ML estimates for real and hypothetical materials

Q: What does ML-DFT (r2SCAN) give for ScCr2VO6 (R3)?
A: The elastic modulus (E) is 259 GPa.

Task: estimate the ML-DFT-PBEsol result for In4Pd5Sn4 (P-43m).
Answer: elastic modulus (E) 73 GPa

Task: estimate the ML-DFT (r2SCAN) result for Sc8Ag4Ga3Sn (P4/mmm).
Answer: elastic modulus (E) 97 GPa

Task: estimate the ML-DFT-PBEsol result for Hf4Sn2BN (P-3m1).
Answer: elastic modulus (E) 211 GPa